Formula	Symmetry	Theory	Result
CsLiPbO<sub>3</sub>	P2<sub>1</sub>/m, #11	ML-r²SCAN shifted to the HSE06 gap	threshold energy for direct absorption of 1 per micrometer 2.90 eV
HfTiSbIr	P-6m2, #187	ML-r2SCAN	stiffness matrix element C<sub>13</sub> 113 GPa